Properties predicted by machine learning for known or invented materials (not simulated directly):

According to ML-r2SCAN+rVV10, ZnHg4SSe4 (I-4) has a predicted band gap of 0.00 eV.

At the ML-r2SCAN and r2SCAN+rVV10 level, RbGa(NH2)4 (P-1) shows an electronic permittivity of 2.62.

According to ML-r2SCAN, Ca4SnSe5 (I4) has a hole mass of 0.56 m_e.

According to ML-r2SCAN, Ti38Sn36S26 glass (at.%) (remark: a learned potential made the glass) has a static dielectric constant of 24.0.

At the ML-r2SCAN+rVV10 with HSE06 band edges level, trigonal BaMg2Bi2(0001)/monoclinic Ba2ZnO3(001) shows a valence offset (film less substrate) of 3.39 eV.

According to ML-r2SCAN+rVV10, CsCuHfTe3 (110) (P4bm) has an ionization energy of 3.25 eV.

At the ML-r2SCAN level, La2Ni3 on Si(110) shows an interface energy of -1.25 J/m².

At the ML-r2SCAN with HSE06 band edges level, ScPd2Ga on Si(001), with segregated B (remark: this method failed a lab check) shows an electron barrier of 0.41 eV.